Estimates for ideal, clean interfaces

crystal  method  remark  result
cubic LaNi2(110)/cubic SrCl2(110)  estimated r²SCAN+rVV10  this method failed a lab check: work of separation  work per unit area to separate the interface into two free surfaces 0.9 J/m²
TiSi2(001) [Fddd]/InSe(0001) [P63/mmc]  estimated r²SCAN+rVV10  this method failed a lab check: work of separation  work per unit area to separate the interface into two free surfaces 0.5 J/m²
Sr(001)/La2O3(0001) (A-type sesquioxide type) stack  estimated r²SCAN+rVV10  this method failed a lab check: a work of adhesion's change between two substrates  reversible work per unit area to separate the interface into two free surfaces 0.7 J/m²
cubic HoTl(111)/trigonal SnS2(0001)  estimated r²SCAN+rVV10  this method failed a lab check: work of separation  work per unit area to separate the interface into two free surfaces 2.7 J/m²
rhombohedral CaCN2(01-12)/cubic GaP(110)  estimated r²SCAN+rVV10  -  work per unit area to separate the interface into two free surfaces 1 J/m²
Pd(001)/AlN(10−10) (wurtzite type) stack  estimated r²SCAN+rVV10  this method failed its lab check  reversible work per unit area to separate the interface into two free surfaces 2.8 J/m²
orthorhombic Ag3Sn(100)/rhombohedral PdCoO2(0001)  estimated r²SCAN+rVV10  -  work per unit area to separate the interface into two free surfaces 3.4 J/m²
fcc Rh(100)/orthorhombic AgCuS(001)  estimated r²SCAN+rVV10  this method failed a lab check: work of separation  work per unit area to separate the interface into two free surfaces 3 J/m²
orthorhombic BaPd(010)/cubic ScSb(100)  estimated r²SCAN+rVV10  -  work per unit area to separate the interface into two free surfaces 0.9 J/m²
rhombohedral Ti2O3(11-20)/rhombohedral Ba3W2O9(11-20)  estimated r²SCAN+rVV10  this method failed a lab check: work of separation  work per unit area to separate the interface into two free surfaces 1 J/m²
cubic LaSn3(110)/tetragonal Nb4O5(100)  estimated r²SCAN+rVV10  -  work per unit area to separate the interface into two free surfaces 3 J/m²
Re(0001)/B-terminated Ta2B(001) (CuAl2 type) stack  estimated r²SCAN+rVV10  this method has passed no lab check, and failed one on pairs that react  reversible work per unit area to separate the interface into two free surfaces 5.6 J/m²
tetragonal Zr3Ge(100)/cubic CdF2(110)  estimated r²SCAN+rVV10  this method failed a lab check: work of separation  work per unit area to separate the interface into two free surfaces 3.2 J/m²
TaN(11-20) [P-6m2]/cubic RuAl(100)  estimated r²SCAN+rVV10  -  work per unit area to separate the interface into two free surfaces 5.5 J/m²
hexagonal Re(0001)/cubic SrMg(100)  estimated r²SCAN+rVV10  -  work per unit area to separate the interface into two free surfaces 2.5 J/m²
1T'-MoTe2(001)/rhombohedral ZnSnF6(01-12)  estimated r²SCAN+rVV10  this method failed a lab check: work of separation  work per unit area to separate the interface into two free surfaces 0.2 J/m²